Crystal  Symmetry  Theory  Result
tetragonal CoIrSbO6  No. 102  ML-r²SCAN+U  vibrational free energy (100 K) 71.8 meV/atom
CaPt3Ag2  P6/mmm  ML-r2SCAN  cohesive energy 4.54 eV/atom
tetragonal As2CdSiTe4  No. 121  ML-DD-r²SCANH with spin-orbit coupling  excess of the least direct gap over the band gap by DD-r2SCANH 0.164 eV
Cr2SO5  C2/c  ML-r²SCAN+rVV10  estimated least direct gap 1.22 eV